Estimates, from a fitted model

ML-estimated band gap [eV]:
magnesium cadmium fluoride (MgCd₂F₆) | 7.6
BaHgTe2 | 1.1
Rb₂SnBr₅.₆₄I₀.₃₆ | 2.4
Cu2AlBSeS3 | 3.3
ZnAsS₃ | 2.4
CdLiPS₄ | 3.3
Cd0.2Sr0.8O [Fm-3m] | 3.8
Ce₂O₂Se | 2.3